Surrogate-model predictions

Q: What does ML-DFT-HSE06 give for Re on Hf's site next to interstitial Co in monoclinic HfO2 (P21/c) (remark: shallow levels aren't counted)?
A: The donor level (+/0) above E_v is 3.92 eV.